Calculated results with some random noise added

## α-Al2O3, nearest-neighbor pair of Mg replacing an Al atom and Ca on the Al site
approximate HSE06 results
remark: the host may rearrange around Ca_Al–Mg_Al(+2); the host may rearrange around Ca_Al–Mg_Al(+1)
+2/+1 level relative to the VBM: 0.18 eV

## HfZrO4 [Pc], Sc on Hf's site next to Si on Hf's site, an ordered alloy
approximate HSE06 results
remark: the host may rearrange around Sc_Hf–Si_Hf(+1)
+1/0 ionization level above the VBM: 0.54 eV

## hafnon (HfSiO4), La substituting for Hf adjacent to P substituting for Si
approximate HSE06 results
remark: La_Hf–P_Si(-4) has rearranged away from the named sites; some electrons of La_Hf–P_Si(-4) may be the host's own; La_Hf–P_Si(-4) may not be converged
ε(-2/-4) − E_V: 6.83 eV

## 4H-SiC [P63mc], O_C-S_C complex
approximate HSE06 results
transition level above valence band (+1/0): 3.16 eV

## monoclinic ZrO2 [P21/c], Ge_Zr-N_O complex
approximate HSE06 results
+4/+3 thermodynamic level (from VBM): 0.74 eV

## zinc-blende GaP, Cd_Ga-V_Ga complex
approximate HSE06 results
remark: Cd_Ga–v_Ga(0) can rearrange into a lower defect; the host may rearrange around Cd_Ga–v_Ga(0); Cd_Ga–v_Ga can rearrange into a lower defect
energy of the 0/-2 transition above the valence band top: 0.99 eV

## wurtzite GaN, complex of a Fe_Ga substitution and a vacant gallium site
approximate HSE06 results
E(-1/-2) − E_VBM: 2.27 eV

## m-HfO2, complex of a Sc_Hf substitution and Y replacing a Hf atom
approximate HSE06 results
remark: the host may rearrange around Sc_Hf–Y_Hf(+1)
transition level for +1/0 relative to the VBM: 0.73 eV

## diamond cubic Si, one C atom in an interstitial position with Zn on the Si sublattice as its nearest neighbour
approximate HSE06 results
remark: Zn_Si–C_i(+1) can rearrange into a lower defect; Zn_Si–C_i(+1) has rearranged away from the named sites; the host may rearrange around Zn_Si–C_i(+1); Zn_Si–C_i(0) can rearrange into a lower defect; Zn_Si–C_i(0) has rearranged away from the named sites; the host may rearrange around Zn_Si–C_i(0); Zn_Si–C_i can rearrange into a lower defect
ε(+1/0) referenced to the valence band edge: 0.42 eV

## alpha-quartz GeO2 [P3121], N_O substitution paired with Si in place of one Ge atom
approximate HSE06 results
+1/0 ionization level above the VBM: 1.55 eV

## α-quartz SiO2, Mg at a Si site
approximate HSE06 results
remark: the host may rearrange around Mg_Si(0)
ε(0/-1) above the valence band maximum: 2.56 eV

## C [Fd-3m], one H atom in an interstitial position as a nearest neighbour of Si substituting for C
approximate HSE06 results
remark: Si_C–H_i(0) is lower with its parts further apart
position of the +1/0 level above the VBM: 1.14 eV